Estimated by a model fitted to DFT

estimated HSE06 gives Pt_i diffusion in rhombohedral LaAlO3 [R-3c] (doubly positive) a migration barrier of 2.53 eV.